Estimates, from a fitted model

Columns: ML-estimated enthalpy of formation from the elements [eV/atom]; ML-estimated melting point [kelvins]
LaMg₆ | -0.09 981
Cl₅NSn₂ | -0.89 527
Ga₂Mg₃ | -0.17 755
MoS₀.₆₅₈N₀.₂₈₂ | -0.58 1703
Lu7Co3 [P63mc] | -0.25 1165
MgPt2 | -0.60 1817
Br₂Ga | -1.05 534
F₆Rb₂Ti | -3.44 849